Estimates from a network trained on simulations for materials that may not exist (not simulated directly)

the β-In0.5Al1.5O3–β-Ga2O3 heterointerface grown on β-Al0.75In0.25GaO3(010) was studied in an ML model of a dielectric-dependent hybrid+SOC (remark: this method failed a lab check), where its valence band offset (first layer relative to the second layer) equals -0.24 eV.
the hexagonal technetium (10-10)/trigonal SrMg2As2 (0001) interface, fit 4 was studied in ML-r²SCAN+rVV10 with HSE06 band edges (remark: this method failed a lab check), where its electron barrier height equals 0.49 eV.